# Output of a DFT surrogate for possibly hypothetical materials (not first-principles results)

Q: What does ML-r2SCAN+rVV10 with HSE06 band edges give for orthorhombic LaGaO3(110) contacted by rhombohedral PtTe(0001) (remark: this method failed a lab check)?
A: The hole barrier is 2.50 eV.

Q: What does ML-r2SCAN+rVV10 with HSE06 band edges give for Im-3m W(110) on P63mc AlN(0001)B, fit 4 (remark: this method failed a lab check)?
A: The hole barrier is 3.28 eV.

Task: estimate the ML-r2SCAN+rVV10 with HSE06 band edges result for trigonal Ge2Sb2Te5(0001) contacted by orthorhombic TiSi(210), lattice match 2 (remark: this method failed a lab check).
Answer: hole barrier 0.33 eV

Q: What does ML-r2SCAN+rVV10 with HSE06 band edges give for tetragonal Ba2SnO4(001) contacted by bcc K(111), lattice match 2 (remark: this method failed a lab check)?
A: The hole barrier is 3.69 eV.

Task: estimate the ML-r2SCAN+rVV10 with HSE06 band edges result for trigonal MgI2(0001) contacted by hexagonal Mg(0001) (remark: this method failed a lab check).
Answer: hole barrier 2.94 eV

Task: estimate the ML-r2SCAN+rVV10 with HSE06 band edges result for monoclinic Pb2O3(10-1) contacted by cubic ZrN(100) (remark: this method failed a lab check).
Answer: hole barrier 1.63 eV

Q: What does ML-r2SCAN+rVV10 with HSE06 band edges give for I41md TaAs(101) on Pmn21 Ag3PS4(010) (remark: this method failed a lab check)?
A: The hole barrier is 1.02 eV.

Task: estimate the ML-r2SCAN+rVV10 with HSE06 band edges result for Cmcm CaAg(010) on Fm-3m Rb2Te(111) (remark: this method failed a lab check).
Answer: hole barrier 2.64 eV

Q: What does ML-r2SCAN+rVV10 with HSE06 band edges give for trigonal CaMg2Bi2(0001) contacted by cubic LaNi2(110) (remark: this method failed a lab check)?
A: The hole barrier is 0.05 eV.

Task: estimate the ML-r2SCAN+rVV10 with HSE06 band edges result for rhombohedral InF3(0001) contacted by cubic TiN(100) (remark: this method failed a lab check).
Answer: hole barrier 6.14 eV

Task: estimate the ML-r2SCAN+rVV10 with HSE06 band edges result for tetragonal LaCuOS(001) contacted by cubic YB12(100) (remark: this method failed a lab check).
Answer: hole barrier 1.13 eV

Q: What does ML-r2SCAN+rVV10 with HSE06 band edges give for orthorhombic SiSe2(110) contacted by hexagonal Hf(10-10) (remark: this method failed a lab check)?
A: The hole barrier is 1.65 eV.

Task: estimate the ML-r2SCAN+rVV10 with HSE06 band edges result for Fm-3m TiC(100) on Pnma TcP3(100) (remark: this method failed a lab check).
Answer: hole barrier 0.77 eV

Task: estimate the ML-r2SCAN+rVV10 with HSE06 band edges result for tetragonal MnO2(100) contacted by cubic TiC(100) (remark: this method failed a lab check).
Answer: hole barrier 1.51 eV

Q: What does ML-r2SCAN+rVV10 with HSE06 band edges give for tetragonal CuGaS2(110) contacted by hexagonal NbN(10-10) (remark: this method failed a lab check)?
A: The hole barrier is 0.83 eV.

Q: What does ML-r2SCAN+rVV10 with HSE06 band edges give for P63/mmc La(0001) on Immm LiC(112) (remark: this method failed a lab check)?
A: The hole barrier is 4.07 eV.

Task: estimate the ML-r2SCAN+rVV10 with HSE06 band edges result for orthorhombic PdS2(001) contacted by tetragonal ZrAl3(101) (remark: this method failed a lab check).
Answer: hole barrier 0.47 eV

Q: What does ML-r2SCAN+rVV10 with HSE06 band edges give for orthorhombic RuGa2(010) contacted by fcc Cu(100) (remark: this method failed a lab check)?
A: The hole barrier is -0.26 eV.

Q: What does ML-r2SCAN+rVV10 with HSE06 band edges give for tetragonal MgSiAs2(100) contacted by bcc Li(110) (remark: this method failed a lab check)?
A: The hole barrier is 1.29 eV.

Q: What does ML-r2SCAN+rVV10 with HSE06 band edges give for monoclinic Bi2In4S9(001) contacted by pyrite-type PdSb2(100) (remark: this method failed a lab check)?
A: The hole barrier is 1.55 eV.

Task: estimate the ML-r2SCAN+rVV10 with HSE06 band edges result for cubic SrO(100) contacted by hexagonal Hf2S(0001) (remark: this method failed a lab check).
Answer: hole barrier 4.40 eV

Q: What does ML-r2SCAN+rVV10 with HSE06 band edges give for tetragonal Cu2ZnGeSe4(001) contacted by monoclinic Pd5B2(100) (remark: this method failed a lab check)?
A: The hole barrier is 0.56 eV.

Q: What does ML-r2SCAN+rVV10 with HSE06 band edges give for rhombohedral NaScO2(0001) contacted by fcc Rh(111) (remark: this method failed a lab check)?
A: The hole barrier is 0.89 eV.

Task: estimate the ML-r2SCAN+rVV10 with HSE06 band edges result for tetragonal Sr2ZnN2(001) contacted by cubic NdSe(100) (remark: this method failed a lab check; 4f levels left out).
Answer: hole barrier 1.35 eV

Q: What does ML-r2SCAN+rVV10 with HSE06 band edges give for monoclinic ScTaO4(010) contacted by orthorhombic Pd7Se4(010) (remark: this method failed a lab check)?
A: The hole barrier is 3.55 eV.

Task: estimate the ML-r2SCAN+rVV10 with HSE06 band edges result for cubic GaP(100) contacted by rutile RuO2(101), lattice match 2 (remark: this method failed a lab check).
Answer: hole barrier 0.73 eV

Task: estimate the ML-r2SCAN+rVV10 with HSE06 band edges result for Cmc21 MoP2(010) on Fm-3m NaI(100) (remark: this method failed a lab check).
Answer: hole barrier 1.68 eV

Task: estimate the ML-r2SCAN+rVV10 with HSE06 band edges result for I41/amd Sn(100) on Fddd Sc2S3(001) (remark: this method failed a lab check).
Answer: hole barrier 1.58 eV

Task: estimate the ML-r2SCAN+rVV10 with HSE06 band edges result for orthorhombic Si2N2O(110) contacted by β-W(100) (remark: this method failed a lab check).
Answer: hole barrier 3.20 eV

Task: estimate the ML-r2SCAN+rVV10 with HSE06 band edges result for cubic TlBr(110) contacted by orthorhombic Nb2C(100) (remark: this method failed a lab check).
Answer: hole barrier 2.00 eV

Task: estimate the ML-r2SCAN+rVV10 with HSE06 band edges result for C2/m Nb2Se(001) on F-43m SiC(110) (remark: this method failed a lab check).
Answer: hole barrier 1.66 eV

Task: estimate the ML-r2SCAN+rVV10 with HSE06 band edges result for hexagonal MgTe(10-10) contacted by cubic ZrRu(100) (remark: this method failed a lab check).
Answer: hole barrier 1.82 eV